Estimates for ideal, clean interfaces

{"compound": "I4/mmm HfH2(112) on R-3m MoB2(10-11)", "method": "ML-r²SCAN+rVV10", "work of separation (WoS) [J m⁻²]": 2.91}